Q: What does ML-r2SCAN with HSE06's shift give for amorphous iron-silicon-arsenic (23 at.% Fe, 28 at.% Si and 49 at.% As) (remark: a learned potential made the glass; this method failed a lab check)?
A: The estimated Tauc gap is 1.84 eV.

Q: What does ML-r2SCAN with HSE06's shift give for a-Si$_{25.6}$Ta$_{10}$O$_{41.3}$N$_{23.2}$ (remark: a learned potential made the glass; this method failed a lab check)?
A: The estimated Tauc gap is 3.75 eV.

Q: What does ML-r2SCAN with HSE06's shift give for a-Hf$_{29.1}$Al$_{5.6}$Zr$_{2.6}$O$_{44.5}$N$_{18.2}$ (remark: a learned potential made the glass; this method failed a lab check)?
A: The estimated Tauc gap is 3.72 eV.

Q: What does ML-r2SCAN with HSE06's shift give for amorphous Al67Hf33 oxynitride with 44% N (remark: a learned potential made the glass; this method failed a lab check)?
A: The estimated Tauc gap is 3.97 eV.

Q: What does ML-r2SCAN with HSE06's shift give for a-B$_{28}$Al$_{9.9}$Y$_{3.3}$O$_{52.9}$N$_{5.9}$ (remark: a learned potential made the glass; this method failed a lab check)?
A: The estimated Tauc gap is 5.98 eV.

Q: What does ML-r2SCAN with HSE06's shift give for a-Hf$_{19.7}$Al$_{17.7}$Si$_2$O$_{42.5}$N$_{18.2}$ (remark: a learned potential made the glass; this method failed a lab check)?
A: The estimated Tauc gap is 4.06 eV.

Q: What does ML-r2SCAN with HSE06's shift give for a-Si$_{31.4}$K$_{3.9}$O$_{64.7}$ (remark: a learned potential made the glass; this method failed a lab check)?
A: The estimated Tauc gap is 7.25 eV.

Q: What does ML-r2SCAN with HSE06's shift give for amorphous Al27Hf16Ag9S48 (remark: a learned potential made the glass; this method failed a lab check)?
A: The estimated Tauc gap is 2.76 eV.